Estimates from a network trained on simulations for real and hypothetical materials:

crystal & symmetry & functional & remark & result \\
\hline
NiRh2Sb3 & P63/mmc & ML-r2SCAN & - & estimated energy gap 0.00 eV \\
Si0.8Zr0.2O1.71N0.19/4H-SiC stack & - & ML-r²SCAN with hybrid band edges & a learned potential made the glass; this method failed a lab check & ΔE_c (Si0.8Zr0.2O1.71N0.19 relative to 4H-SiC) 2.16 eV \\